ML-DFT (r2SCAN) gives largely disordered PtY/a-Al$_{2}$O$_{3}$ (remark: a learned potential made the glass; this method failed a lab check) a gate electrode EWF of 3.40 eV.
ML-r2SCAN+rVV10 predicts that (SiO$_{2}$)$_{0.648}$(Li$_{2}$O)$_{0.117}$(ZrO$_{2}$)$_{0.235}$ glass (remark: a learned potential made the glass) has a Young modulus of 75 GPa.